TiC (Fm-3m), (100) surface by ML-r2SCAN meta-GGA -> H adsorption energy (r2SCAN) -0.6 eV
Ba3CaMn2O5S2 (I-4m2) by ML-r2SCAN meta-GGA -> mh* 3.2 m_0
fcc magnesium, dilute W impurity by ML-r2SCAN meta-GGA -> heat of solution with respect to the pure elemental solute 2.1 eV
Al0.69La0.24Hf0.07O0.883N0.435 glass by ML-r²SCAN+rVV10 (remark: a learned potential made the glass) -> formation energy per atom -2.7 eV per atom
Ni2MnSe2 (R-3m) by ML-r2SCAN meta-GGA (remark: without LO-TO splitting) -> ω_max(Γ) 248 1/cm
ZnCd4Be3Te8 (R3) by ML-HSE06 hybrid DFT -> estimated band gap 2.5 eV
Ca3La2(SeO3)6 (R-3c) by ML-HSE06 hybrid DFT -> estimated band gap 5.5 eV
(102) CuFePt2 surface (I4/mmm) by ML-r2SCAN meta-GGA -> vacuum work function 4.7 eV
a-Tb2Mg2O5/GaN by ML-r²SCAN with hybrid band edges (remark: a learned potential made the glass; this method failed a lab check; 4f levels left out) -> conduction band offset (CBO, barrier for electrons) 1.1 eV
K2NiF4-structured Sr2TiO4(001) with a Pt(001) overlayer by ML-r²SCAN+rVV10 (remark: this method failed a lab check) -> interface separation energy 1.5 J/m^2
orthorhombic YAlO3(001) on cubic RuSi(100) by ML-r²SCAN+rVV10 (remark: this method failed a lab check) -> work of separation per unit area 1.8 J/m^2
Ta5Se4 (I4/m) by ML-r2SCAN meta-GGA -> ωp 2.9 eV
LaGaO3–CaTiO3 heterointerface grown on Ba0.5Ca0.5Zr0.5Hf0.5O3(001) by an ML model of a dielectric-dependent hybrid + spin-orbit coupling (remark: this method failed a lab check) -> conduction band lineup (CaTiO3 measured from LaGaO3) -1.5 eV
BaHCl (P4/nmm) by ML-r²SCAN+rVV10 -> mh* 1.5 m_0
Pnma PtSi(101) on F-43m AlP(110) by ML-r²SCAN+rVV10 with HSE06 band edges (remark: this method failed a lab check) -> electron Schottky barrier 0.8 eV
Lu2Co6GeTe4 (Pm), (111) surface by ML-r²SCAN+rVV10 -> vacuum work function 4.1 eV
ZnS(110)/TaC interface by ML-r2SCAN meta-GGA -> interface energy E_int 0.8 J/m^2
La3Pd2 (P4/mbm), (311) surface by ML-r2SCAN meta-GGA -> vacuum work function 2.8 eV
AgCd2ScS4 (I-42m), magnesium dopant on a scandium site by ML-HSE06 hybrid DFT (remark: further charges may be stable) -> (0/-1) level relative to the valence band maximum 0.3 eV
Si/Si0.8125Ge0.1875 on Ge0.9Sn0.1(001) by ML-HSE06 + spin-orbit coupling (remark: this method failed a lab check) -> valence band lineup (Si measured from Si0.8125Ge0.1875) -0.1 eV
Pt6Zn5As (Immm) by ML-r2SCAN meta-GGA -> bulk modulus B0 190 GPa
LaScNi2Bi2 (P-4m2), pair of Bi_Ni and Ni_Bi antisite defects, charge: 0 by ML-r²SCAN+rVV10 -> formation energy of a pair of neighbouring anti-site defects 4.2 eV
tin (Sn) (I4_1/amd), dilute Al impurity by ML-r2SCAN meta-GGA -> heat of solution with respect to the pure elemental solute 0.4 eV
Mo33B53W14 glass by ML-r2SCAN meta-GGA (remark: a learned potential made the glass; the modulus is about 15% above a fully relaxed glass's) -> E-modulus 284 GPa
KMgFe(AsO4)2 (P2_1/c) by ML-r²SCAN+U -> mh* 14 m_0
AcScNpO6 (P-31c) by ML-HSE06 hybrid DFT -> ε∞ 3.9
Tb15Sm5Ni4Pb12 (Imm2) by ML-r2SCAN meta-GGA (remark: 4f levels left out) -> estimated band gap 0.0 eV
D019 trititanium aluminide, titanium vacancy diffusion, path: the easiest by ML-r²SCAN on a learned potential's paths -> barrier height for migration 1.1 eV
BaPd2Ga (R-3m) by ML-r2SCAN meta-GGA -> bulk modulus B0 62 GPa
amorphous SiO2/HfO2 interface modified by an oxide layer of 75 at.% Al and 25 at.% V on a cation basis by ML-r2SCAN meta-GGA (remark: a learned potential made the glass; this method failed a lab check; the HfO2 is largely crystalline) -> ΔVT 0.12 V
Sr3SnCl8 (I4/mmm) by ML-HSE06 hybrid DFT -> estimated band gap 4.7 eV
C5H9LuN2O8 (C222_1) by ML-r²SCAN+rVV10 -> shear modulus of elasticity 15 GPa